All values below are estimates from a machine-learned model of what the named method would give, not calculations or measurements. Some random noise has been added.

The Eb (neutral defects, positive means attraction) obtained with ML-DFT-HSE06 for a defect pair of interstitial Sc and Ga replacing Mg in MgO is 3.2 eV.
ML-r²SCAN+rVV10 predicts the relaxed work of separation (cost per unit area of detaching the film, with the impurity on the more favourable face) for the Ni (111)/ZrO2 (100) (polar orthorhombic hafnia type) junction incorporating 1.0e15 atoms/cm² of Al (remark: this method failed a lab check: a work of adhesion's change between two substrates) to be 1.85 J/m².
Method: ML-DFT-HSE06; property: total binding energy; structure: the vacancy-centred In2C2V cluster in Si (remark: all defects neutral); value: 3.8 eV.
As for Ru on In's site next to Sc on In's site in zinc-blende InP (F-43m), the binding energy (positive if they attract) (between neutral defects) with ML-DFT-HSE06 comes out at 0.3 eV.
Applied to the (Cd_Si–Zrᵢ) defect complex in zinc blende Si₀.₅Ge₀.₅ (No. 216, ordered alloy), ML-DFT-HSE06 gives the binding energy for neutral defects (> 0 is attractive) as about 2.0 eV.
Within the ML-DFT-HSE06 approximation, the neutral-interstitial binding energy for the C interstitial attached to a dopant-vacancy complex of composition Ge4V in Si-I takes the value 5.13 eV.
Entry for an overlayer of W (110) on rock salt-structured TiN (001) with Zr impurities at 8.4e14 cm⁻² at the buried interface (remark: this method has passed no lab check, and failed one on pairs that react): ML-r²SCAN+rVV10 impurity-modified work of separation = 2.7 J/m².
As for the (V_Zn–Bi_Te) defect complex in cubic zinc telluride, the binding energy of the complex (positive if bound) for neutral defects with ML-DFT-HSE06 comes out at about 0.90 eV.
Q: What is the ML-DFT-HSE06 binding energy of the complex (neutral pair from neutral constituents, > 0 is attractive) for a pair made of boron at the silicon position and lithium at an interstitial site (B_Si–Liᵢ) in zinc-blende SiGe (ordered alloy)? A: about 1.3 eV.
Entry for the Ga-Pt pair (Ga_Si–Pt_Ge) in zinc-blende SiGe (an ordered alloy): ML-DFT-HSE06 binding energy Eb (neutral pair from neutral constituents, isolated defects minus complex) = about 0.00 eV.
We consider Se at a site normally held by Mo and C substituting for Mo in adjacent positions in the monolayer MoTe2 lattice, for which the ML-DFT-HSE06 pairing energy (isolated neutral defects minus neutral pair, positive if bound) is 0.37 eV.
Within the ML-r²SCAN+rVV10 approximation, the work of separation after relaxation for rock salt-structured NbN (001) coated with Cr (110), with 6.9 atoms/nm² of B at the boundary (remark: this method has passed no lab check, and failed one on pairs that react) takes the value 3.5 J/m².
The value we adopt for the ML-r²SCAN+rVV10 relaxed work of separation of an interface holding N impurities at 9.0e14 cm⁻² between Pt (111) and ZrO2 (001) (tetragonal zirconia type) (remark: this method failed a lab check: a work of adhesion's change between two substrates) is 0.4 J/m².
Here the binding energy (positive if they attract) (between neutral defects) for H on O's site next to interstitial vanadium in cubic Y2O3 (Ia-3) is given by ML-DFT-HSE06 as 1.81 eV.
The short answer is that the ML-DFT-r2SCAN segregation energy per atom (most stable interface position minus a position inside the semiconductor) for the W (bcc)/Si (110) heterointerface hosting the C interstitial (remark: an idealized interface) is about -2.3 eV.
Applied to one Ge atom in place of a host Si atom at the buried interface of a-SiO2-covered Si (001) (remark: an idealized interface; a learned potential made the glass), ML-DFT-r2SCAN gives the interface segregation energy (referenced to the dopant inside the semiconductor, negative if the best interface site attracts it) as 0.0 eV.
The ML-DFT-HSE06 value of the pairing energy (neutral pair from neutral constituents, positive means attraction) for the complex formed by substitutional Li and substitutional Re in diamond-cubic Ge (Fd-3m) is about 1.66 eV.
At the ML-DFT-r2SCAN level, the segregation energy per atom (most stable interface position minus a position inside the semiconductor) for the Li interstitial located at the Ge (110)/Ti5Si3 boundary (remark: an idealized interface) is about -0.55 eV.
